Rough figures, taken from calculations and perturbed at random

InGaZnO$_{4}$ (IGZO) (space group P2/m), complex of gallium-site tin and zinc-site aluminum, an ordered alloy
functional: approximate HSE06
E$_{bind}$ (Al$_{\mathrm{Zn}}^{•}$ + Sn$_{\mathrm{Ga}}^{•}$ ⇌ (Al$_{\mathrm{Zn}}$-Sn$_{\mathrm{Ga}}$)$^{••}$, energy released on pairing): -0.15 eV